# Approximate values from a learned model (not first-principles results)

Compound; Symmetry; System; Method; Result
Gd₂SrO₄; C2/m, No. 12; -; ML-r²SCAN+rVV10; mean lattice thermal conductivity with one isotope of each element at 300 K by the Boltzmann equation in r2SCAN 4.7 W/(m K)
ordered Zn₀.₂₅Cd₀.₇₅Se; P-43m, No. 215; -; ML-r²SCAN; mean lattice thermal conductivity with one isotope of each element at 300 K by the Boltzmann equation in r2SCAN 5.6 W/(m K)
Fe₄MnCaO₈; P-1, No. 2; for T = 300 K; ML-r²SCAN; isotopically pure lattice thermal conductivity 5.2 W/(m K)
NpTlS₂Cl; P2₁/m, No. 11; for T = 300 K; ML-r²SCAN+rVV10; isotopically pure lattice thermal conductivity 0.98 W/(m K)
Sr3In2P4; C2/c; at 300 K; ML-r²SCAN; isotopically pure lattice thermal conductivity 1.75 W/(m K)
SnFeSbO₆; P4₂nm, No. 102; for T = 300 K; ML-r²SCAN+U; isotopically pure lattice thermal conductivity 24.8 W/(m K)
ordered Al₂Si₀.₁₂₅Sn₀.₈₇₅Se; P2/m, No. 10; temperature: 300; ML-r²SCAN; mean lattice thermal conductivity with one isotope of each element at 300 K by the Boltzmann equation in r2SCAN 8.2 W/(m K)
B₄As₃P; Pmn2₁, No. 31; for T = 300 K; ML-r²SCAN; isotopically pure lattice thermal conductivity 256 W/(m K)
Sr2Al(SiO3)F5; P21/c; at 300 K; ML-r²SCAN; isotopically pure lattice thermal conductivity 1.64 W/(m K)
CuCaO₂; P4/mmm, No. 123; for T = 300 K; ML-r²SCAN; isotopically pure lattice thermal conductivity 10.4 W/(m K)
RhRuAlYO₇; P3₁, No. 144; for T = 300 K; ML-r²SCAN; isotopically pure lattice thermal conductivity 6.9 W/(m K)
RaPdI₄O₁₂; P1, No. 1; for T = 300 K; ML-r²SCAN; isotopically pure lattice thermal conductivity 0.99 W/(m K)
Cu₃Pr₃Sb₄; I-43d, No. 220; for T = 300 K; ML-r²SCAN+rVV10; isotopically pure lattice thermal conductivity 2.99 W/(m K)
Ga₂Ba₄S₄I₅; I4/m, No. 87; for T = 300 K; ML-r²SCAN+rVV10; isotopically pure lattice thermal conductivity 0.57 W/(m K)
PdCuCsSe₃; P4cc, No. 103; temperature: 300; ML-r²SCAN; mean lattice thermal conductivity with one isotope of each element at 300 K by the Boltzmann equation in r2SCAN 0.78 W/(m K)
Bi₅Br₂Cl₃O₂₀F₂₀; C2/m, No. 12; temperature: 300; ML-r²SCAN; mean lattice thermal conductivity with one isotope of each element at 300 K by the Boltzmann equation in r2SCAN 0.53 W/(m K)